{"formula": "tetragonal TaMn2B2", "sg": "#139", "xc": "ML-DFT-r2SCAN", "atomization energy per atom with SOC [eV atom⁻¹]": 5.8}
{"formula": "CdSe/Cd0.5Mg0.5S0.3125Se0.3125Te0.375 on InP(001)", "xc": "ML-HSE06+SOC", "predicted band gap of Cd0.5Mg0.5S0.3125Se0.3125Te0.375 [eV]": 1.8}
{"formula": "trigonal V5Mn", "sg": "#164", "xc": "ML-DFT-r2SCAN", "magnetic energy difference ΔE = E_other − EFM (lowest-energy other order) [meV per magnetic atom]": -34}
{"formula": "trigonal LaMoNbO6", "sg": "#149", "xc": "ML-DFT-r2SCAN", "vibrational free energy F_vib at T = 100 K [meV per atom]": 60}
{"formula": "orthorhombic SrZnO2", "sg": "#62", "xc": "ML-DFT-HSE06", "normal-incidence reflectivity from ε∞": 0.10}
{"formula": "Mn3Te12As11", "sg": "P4/mmm", "xc": "ML-DFT-PBEsol", "density of states at the Fermi level [per eV per atom]": 0.34}
{"formula": "tetragonal BaIn7Sn8Ir4", "sg": "#121", "xc": "ML-DFT-r2SCAN", "bulk/shear modulus ratio": 1.9}
{"formula": "tetragonal Y2Al8BRh3", "sg": "#123", "xc": "ML-DFT-r2SCAN", "stiffness coefficient c11 [GPa]": 223}
{"formula": "AuGaO3", "sg": "Cmmm", "xc": "ML-DFT-r2SCAN", "polaron mass for electrons [m_0]": 2.6}
{"formula": "monoclinic RaNiTe4", "sg": "#10", "xc": "ML-r2SCAN+rVV10", "550 nm reflectance [%]": 46}
{"formula": "hexagonal Hg3AsSe4I", "sg": "#186", "xc": "ML-r2SCAN+rVV10", "E_form (SOC) [eV atom⁻¹]": -0.2}
{"formula": "monoclinic AuRu2O3F6", "sg": "#8", "xc": "ML-DFT-r2SCAN", "spacing of the two lowest CBs [eV]": 0.3}